| Formula | Symmetry | Functional | Result |
|---|---|---|---|
| NiLi2Na2F6 | Cm | ML-r2SCAN+U | effective hole mass 14.5 m0 |
| C4H32N2O20P4Zn | P-1 | ML-r2SCAN+rVV10 | effective hole mass 19.4 m0 |
| Ca4N2BrF | Pm | ML-r²SCAN | effective hole mass 8.7 m0 |
| Zr2K5F13 | C2/m | ML-r²SCAN | effective hole mass 30.2 m0 |
| ordered Cs1.5K0.5MgCl4 | P-3m1 | ML-r2SCAN+rVV10 | effective hole mass 6.8 m0 |
| B6H5N5 | Cc | ML-r2SCAN+rVV10 | effective hole mass 3.4 m0 |
| MnLa2BaSe5 | P-3 | ML-r²SCAN | effective hole mass 2.34 m0 |
| NbCaF7 | P21/m | ML-r²SCAN | effective hole mass 6.6 m0 |
| CuSnBi2O6 | P-1 | ML-r²SCAN | effective hole mass 5.5 m0 |
| Ra2OTe | Cmcm | ML-r2SCAN+rVV10 | effective hole mass 0.90 m0 |
| Dy4Te5Se5O26 | P1 | ML-r²SCAN | effective hole mass 7.8 m0 |
| Mn3KCs2Cl9 | R3m | ML-r2SCAN+U+rVV10 | effective hole mass 6.2 m0 |
| TiSc2Cs2S6 | C2/m | ML-r²SCAN | effective hole mass 0.62 m0 |
| KPH2 | C2/c | ML-r²SCAN | effective hole mass 1.28 m0 |
| K3Na6Be6FeF23 | P-421m | ML-r²SCAN | effective hole mass 48 m0 |
| RuBi7Ag8F32 | I4/mmm | ML-r²SCAN | effective hole mass 19.0 m0 |
| Cu2TeH6 | R-3 | ML-r2SCAN+rVV10 | effective hole mass 1.21 m0 |
| U2H2Te3Cl | P3m1 | ML-r2SCAN+rVV10 | effective hole mass 5.3 m0 |
| Zn3BAs3 | P63/mmc | ML-r2SCAN, averaged at 300 K, over all directions | mean hole effective mass mh* 0.38 m0 |
| C13H18BrSeO | P21 | ML-r2SCAN+rVV10 | effective hole mass 8.7 m0 |
| Al4Li3AgSe8 | P1 | ML-HSE06 with spin-orbit coupling where it matters, averaged at 300 K, over all directions | ⟨mh*⟩ (HSE06) 2.01 m0 |
| LaSbO4 | I41/a | ML-r²SCAN | effective hole mass 6.2 m0 |
| TiZn2ON2 | Cmc21 | ML-r²SCAN | effective hole mass 1.75 m0 |
| ZnCsCl3 | C2/m | ML-r2SCAN+rVV10 | effective hole mass 3.9 m0 |
| Rb2Li3I5 | C2/m | ML-r2SCAN+rVV10 | effective hole mass 1.65 m0 |
| Y2SiO4Se | Pbcm | ML-r²SCAN | effective hole mass 1.03 m0 |
| MgLi6Te4 | P42/nmc | ML-r²SCAN | effective hole mass 1.01 m0 |
| MnMg2LuH8 | P-3m1 | ML-r²SCAN | effective hole mass 2.75 m0 |
| Ge3TiO8 | P-4m2 | an ML model of a calculation of effective masses (r2SCAN on HSE06's structure, without spin-orbit coupling) | mean hole effective mass mh* 2.08 m0 |
| TaSrAgSe4 | P21/m | ML-r2SCAN+rVV10 | effective hole mass 1.05 m0 |
| C24H48N2O2 | P-1 | ML-r2SCAN+rVV10 | effective hole mass 13.6 m0 |
| Li3C2I | R3m | ML-HSE06 with spin-orbit coupling where it matters, averaged at 300 K | ⟨mh*⟩ (HSE06) 1.23 m0 |